Estimates, from a fitted model

ML-estimated band gap energy [electron-volts]:
MgO0.93S0.07, 6.9
KBi3P2S10, 1.8
Bi-Na-Sn compound Bi3Na5Sn, 0.20
CeCd3Sb3 (cerium cadmium antimonide), 0.24
Ge2O3, 3.7
Rb0.6K0.4Br (rubidium potassium bromide), 6.9
KTi2Bi0.4Tm0.6O6, 3.2
Ho2Te2O, 1.3
NdFeNi2Bi2O8, 2.0
TiAl2GeS6, 1.4
orthorhombic CeYS3 (cerium yttrium sulfide) (Pnma), 1.4
Cs0.98Li0.02CdBr3 (cesium lithium cadmium bromide), 4.1
MgN2Pt, 1.2
LuZn6O8 (lutetium zinc oxide), 3.2
ScAlTeO6 (P-31c), 4.7
In2NiSe4 (indium nickel selenide), 1.0
orthorhombic SOP (Pnma), 4.4
K3Ta2SbSe11, 1.5
La5As2O9Cl2.9Br0.1, 4.3
Sr3MoSe5Br2, 1.7
monoclinic Mn4.96Co0.04O8 (manganese cobalt oxide) (C2/m), 1.5
PrB4H3O9, 6.0
CdAl4As4S, 2.2
LiGa0.47Y0.53S2 (lithium gallium yttrium sulfide), 3.4
ZrNiSe3 (zirconium nickel selenide), 0.46
Sr(InSe2)2, 2.4
TlRhS2 (thallium rhodium sulfide), 0.62
Na0.85La0.15ScSe2 (sodium lanthanum scandium selenide), 2.1
Mg3GeO5, 6.2
Li4MgW3O12 (lithium magnesium tungsten oxide), 4.2
orthorhombic Y4Ga0.92In0.08SbS9 (Aea2), 2.2
Cs3Sc0.65Sb1.35Br9, 2.4